Approximate values from a learned model for possibly hypothetical materials (not simulated directly):

Cs₂La₂MgCdTe₆ (space group R3̄m, No. 166)
functional: ML-r2SCAN and r2SCAN+rVV10
static dielectric constant κ: 14.2

Mg₂HfO₄ (space group Fd3̄m, No. 227)
functional: ML-r2SCAN
static dielectric constant κ: 9.4

Ba₂CeNiP₃O₁₄ (space group P1, No. 1)
functional: ML-r2SCAN+U and HSE06
static dielectric constant κ: 12.2

melilite-type Sr₂ZnGe₂O₇
functional: ML-r2SCAN0
static dielectric constant κ: 8.9

ZnHgSn₂P₄ (space group P1̄, No. 2)
functional: ML-r2SCAN and r2SCAN+rVV10
static dielectric constant κ: 15.7

TiV₄Cl₄O₆ (space group Pnnm, No. 58)
functional: ML-r2SCAN+U and HSE06
static dielectric constant κ: 10.4

Mg3Zr2InSiN7 (space group P-1)
functional: ML-r2SCAN
static dielectric constant κ: 29.8

Ba₂NiTeO₆ (space group C2/m, No. 12)
functional: ML-r2SCAN+U and HSE06
static dielectric constant κ: 15.5

MgB2C2 (space group Cmce)
functional: ML-r2SCAN
static dielectric constant κ: 13.5

HgCdS2 (space group P-4m2)
functional: ML-r2SCAN
static dielectric constant κ: 15.3

BiSbS₃ (space group C2/m, No. 12)
functional: ML-r2SCAN
static dielectric constant κ: 62.5

K₆Hf₅TaNbO₁₈ (space group P2₁2₁2₁, No. 19)
functional: ML-r2SCAN
static dielectric constant κ: 28.5